Learned estimates of DFT results for possibly hypothetical materials (not first-principles results):

[ML-r²SCAN and r²SCAN+rVV10] CdCaBaAs2 (Cmc2_1, No. 36): static dielectric constant = 17.4
[ML-r2SCAN meta-GGA] C7H16N2O (P2_12_12, No. 18): static dielectric constant = 3.64
[ML-r²SCAN and HSE06] C12H13N5O2S (P-1, No. 2): static dielectric constant = 4.05
[ML-r2SCAN meta-GGA] KRb3Re4O16 (P63/mmc): static dielectric constant = 5.82
[ML-r²SCAN+rVV10 and HSE06] AgC6H8O4·2H2O (P-1, No. 2): static dielectric constant = 4.36
[ML-HSE06 hybrid DFT] Sm2Si2O7 (samarium disilicate) (P-1, No. 2): static dielectric constant = 13.1
[ML-r2SCAN meta-GGA] Mg2OS (I222, No. 23): static dielectric constant = 7.7
[ML-HSE06+D3] BaMg2Se3 (Cmcm): static dielectric constant = 15.3
[ML-r²SCAN and HSE06] Mo2SnFe4Mn2F24 (Pmma, No. 51): static dielectric constant = 8.5
[ML-r2SCAN meta-GGA] AlZnPS (R3m, No. 160): static dielectric constant = 9.3
[ML-r2SCAN meta-GGA] CdSnO3 (cadmium metastannate) (Pma2, No. 28): static dielectric constant = 16.8
[ML-r2SCAN meta-GGA] Sr4SiGe3O12 (P2/m, No. 10): static dielectric constant = 12.7
[ML-r2SCAN meta-GGA] Au2SiO3 (Cmcm, No. 63): static dielectric constant = 7.2
[ML-r2SCAN meta-GGA] Gd2Te2Se (R-3m, No. 166): static dielectric constant = 17.2
[ML-HSE06 hybrid DFT] KAlO2 (R-3m): static dielectric constant = 10.1
[ML-r²SCAN+U and HSE06] V(PO4)F (C2/c): static dielectric constant = 15.3